ML estimates for materials that may not exist (not calculations):

Ba$_{2}$I$_{4}$Ga$_{3}$Cu (space group P4/nmm) | ML-r2SCAN meta-GGA | rms Fermi velocity 5.63 ×10⁵ m/s
Sc$_{6}$BP$_{2}$ (space group P$\bar{6}$2m) | ML-r2SCAN meta-GGA | rms Fermi velocity 2.18 ×10⁵ m/s
Sr$_{4}$Ni$_{3}$Au (space group Pmm2) | ML-r2SCAN meta-GGA | rms Fermi velocity 3.78 ×10⁵ m/s
Ba$_{3}$Sr$_{13}$Ca$_{6}$Zn$_{3}$ (space group I4mm) | ML-r2SCAN meta-GGA | rms Fermi velocity 2.09 ×10⁵ m/s
Hf$_{2}$ZrAs (space group Cmcm) | ML-r2SCAN meta-GGA | rms Fermi velocity 3.56 ×10⁵ m/s
BaY$_{2}$Zn$_{3}$Ga$_{6}$Sn$_{8}$ (space group P$\bar{4}$m2) | ML-r2SCAN meta-GGA | rms Fermi velocity 7.07 ×10⁵ m/s
Y$_{10}$Ga$_{3}$Bi$_{3}$ (space group P$\bar{6}$2m) | ML-r2SCAN meta-GGA | rms Fermi velocity 2.14 ×10⁵ m/s
ThCoC$_{2}$ (space group Amm2) | ML-r2SCAN meta-GGA | rms Fermi velocity 3.02 ×10⁵ m/s
Y$_{4}$ScPd$_{5}$ (space group P4/mmm) | ML-r2SCAN meta-GGA | rms Fermi velocity 6.71 ×10⁵ m/s
Pd$_{8}$Cu$_{2}$Sb (space group C2/m) | ML-r2SCAN meta-GGA | rms Fermi velocity 4.32 ×10⁵ m/s
Sr$_{2}$Pd$_{2}$Sn (space group C2/c) | ML-r2SCAN meta-GGA | rms Fermi velocity 3.52 ×10⁵ m/s
La$_{2}$Ga$_{4}$Ag$_{3}$Pd$_{6}$Au (space group R3m) | ML-r2SCAN meta-GGA | rms Fermi velocity 5.54 ×10⁵ m/s